A fitted model's guesses for possibly hypothetical materials (not first-principles results):

Within ML-r2SCAN+rVV10, a (001)-oriented MgTeO4 surface [P2/c] is found to have an ionization energy of 7.5 eV. C10H13ClO2 [P21] (at 300 K) was studied in ML-r²SCAN, where its isotopically pure lattice thermal conductivity equals 1.3 W/(m K). Within ML-HSE06 + spin-orbit coupling, the Hg0.3125Mg0.6875S0.75Se0.1875Te0.0625/Cd0.4375Mg0.5625S0.375Se0.625 heterojunction on a (001) InP substrate (remark: this method failed a lab check) is found to have a hole barrier from the first layer into the second of 0.2 eV. Within ML-r²SCAN, the neutral V_O defect in Ba7Zr(BO3)6 [R-3] (O-rich regime) is found to have a defect formation energy of 6.2 eV. Within ML-r²SCAN, non-crystalline Ni60W20Y20 (remark: a learned potential made the glass) is found to have a density of 9.8 g/cm³. Within ML-r2SCAN+rVV10, trigonal BaMg2Bi2(10-11) covered by cubic TaC(100) (remark: this method failed a lab check) is found to have a work of separation of 0.8 J/m². Within an ML model of the study of a defect (r2SCAN, against HSE06's band edges), the Ta_Si defect in SiC [P63mc] (remark: further charges may be stable) is found to have a defect's formation energy in mid-gap, under the growth that favours it of 3.2 eV. Within ML-r2SCAN and r2SCAN+rVV10, Li2Y13In9S34 [P4/nmm] is found to have a static permittivity of 15. Within ML-r²SCAN, NaGeO(AsO4) [P3m1] is found to have a shear modulus of 58 GPa. Within ML-r2SCAN+rVV10, a (11-20)-oriented YPdPtZn surface [R3m] is found to have a surface energy of 1.5 J/m2. Within an ML model of a learned potential, SiO2-Al2O3-La2O3 glass (molar ratio 92.5:5.9:1.6) is found to have a density of 2.3 g/cm³. amorphous As51Ge12Mg8Te29 was studied in ML-r2SCAN+D3 (remark: a learned potential made the glass), where its formation energy equals 0.0 eV/atom.